melt-quenched amorphous Y0.53Ta0.47O1.97 | ML-r²SCAN+rVV10 (remark: a learned potential made the glass) | formation energy E_f: -3.50 eV atom⁻¹
fluorite-type CdF2(110)–Ni(111) interface | ML-r²SCAN+rVV10 with HSE06 band edges | n-type Schottky barrier: 0.74 eV
TaNb2In(101) surface (No. 131) | ML-DFT (r2SCAN) | surface energy per unit area: 2.02 J/m²
Y3AsSe3 (No. 214) | ML-DFT (r2SCAN) | static dielectric constant: 17.8